Estimates, from a fitted model

For each compound: ML-estimated work function [electron volts]; ML-estimated linear thermal expansion coefficient [10⁻⁶ K⁻¹]; ML-estimated room-temperature thermal conductivity [W/(cm K)]
Fe₀.₉₄Co₀.₀₆, 4.52 11.5 0.60
Nd₀.₈Tm₀.₂B₅.₈₆, 3.19 6.0 0.55
P₀.₂CrSb₀.₈S₄, 4.90 12.0 0.022
Ca₀.₀₃Xe₀.₉₇, 3.66 50.7 0.021
In₇S₈, 4.42 15.0 0.013
Cs₀.₈₃Fe₁.₃₇₆Hg₀.₃₄₄Se₂, 3.57 21.2 0.009
La₀.₂₄Sr₀.₇₆B₆, 2.58 5.6 0.18
GaPbF₃, 4.71 19.4 0.015
GeP2S6, 5.30 19.1 0.028
Zn1.5In0.5N2, 4.49 8.1 0.13
Nb₃.₅₂Ge₀.₄₈ (Pm-3n, no. 223), 4.21 7.5 0.10
bismuth diselenide, 5.22 14.6 0.011
Mo₂Pb₃W₂S₁₄, 5.04 13.2 0.015
TiSn (Fm-3m, no. 225), 4.37 11.6 0.045
CH6NGeCl3, 4.98 30.4 0.010
PdGe2, 4.56 14.5 0.25